Predictions of a model fitted to DFT for known or invented materials.

crystal  symmetry  system  functional  remark  result
Ba2SrPaAsCl7  R3m, #160  -  ML-r²SCAN+rVV10  -  predicted band gap 0.89 eV
Ca9Y2Hg2O13  Pmma, #51  -  ML-DFT (r2SCAN)  -  predicted band gap 1.30 eV
Hf2FeCo  Fm-3m, #225  (100) slab  ML-RPBE  -  RPBE ΔE_ads(*H) -0.72 eV
ordered BaGe0.5Si0.5P2  Fddd, #70  -  ML-DFT (r2SCAN)  -  low-frequency dielectric constant 17.0
Ce2TaReN6  P21/c, #14  -  ML-DFT (r2SCAN)  -  predicted band gap 0.00 eV
Sc3ZrCu2  P4/mmm, #123  neutral vacancy on the Sc sublattice, Sc-rich regime  ML-DFT (r2SCAN)  -  energy of formation 2.06 eV
Zr2AgZn  Fm-3m, #225  (331) slab  ML-RPBE  -  RPBE Ead(OOH) 1.93 eV
rhombohedral GeSb2Te4 (0001) covered by cubic Si (110)  -  -  ML-r²SCAN+rVV10  this method failed a lab check  W_sep 0.78 J/m^2
YRhHg2  Cmcm, #63  -  ML-DFT (r2SCAN)  -  heat of formation -0.49 eV/atom
Lu3Si5 on ZnSe(001)  -  -  ML-DFT (r2SCAN)  -  interfacial energy σ -0.44 J/m^2
Mg6(PO3)(OH)7F4  P21, #4  -  ML-hybrid DFT (HSE06)  -  predicted band gap 6.75 eV
α2-Ti3Al (10-10)/hexagonal CdSe (11-20) contact  -  -  ML-r²SCAN+rVV10 with HSE06 band edges  this method failed a lab check  Schottky barrier Φn -0.29 eV
Si0.75Ge0.125Sn0.125–Si1−xGax (x = 0.5625) heterointerface on a (001) Si0.75Ge0.25 substrate  -  -  ML-HSE06 + SOC  this method failed a lab check  conduction band lineup (Si0.4375Ga0.5625 measured from Si0.75Ge0.125Sn0.125) 0.24 eV
CsTa3O8  P-1, #2  -  ML-hybrid DFT (HSE06)  -  predicted band gap 5.03 eV
ordered Cs2Te1.5Se0.5S  P-1, #2  temperature: 300  ML-r²SCAN+rVV10  -  average LTC at 300 K excluding isotope scattering, from r2SCAN Boltzmann transport calculations 0.41 W m-1 K-1
La5PtZn2  Pbam  (111) surface  ML-DFT (r2SCAN)  -  adsorption energy E_ads of Cl at the r2SCAN level -3.24 eV